These calculated values have been blurred a little, so none is exact

Task: estimate the approximate HSE result for N(i)-B(Al) in aluminum nitride.
Answer: E(3+/2+) - E_VBM 0.27 eV